Rough figures, taken from calculations and perturbed at random

crystal, space group, case, functional, remark, result
baddeleyite-type HfO2, -, v_O-C_O, approximate HSE, -, binding energy (positive if they attract) (C_O(-2) + v_O(+1) → C_O–v_O(-1)) 1.32 eV
α-quartz SiO2, P3221, Mg on Si's site next to interstitial Li, approximate HSE, -, binding energy (positive if they attract) (Mg_Si(-1) + Li_i(+1) → Mg_Si–Li_i(0)) 1.67 eV
GaN, -, N_i-Sn_Ga, approximate HSE, -, binding energy (positive if they attract) (Sn_Ga(+1) + N_i(+1) → Sn_Ga–N_i(+2)) -1.04 eV
4H-SiC, P63mc, vacancy of Si next to interstitial O, approximate HSE, v_Si–O_i(0) can rearrange into a lower defect; v_Si–O_i can rearrange into a lower defect; v_Si can rearrange into a lower defect, binding energy (positive if they attract) (between neutral defects) 3.47 eV
monoclinic ZrO2, -, N_O-Cl_O, approximate HSE, -, transition level above valence band (0/-1) 5.14 eV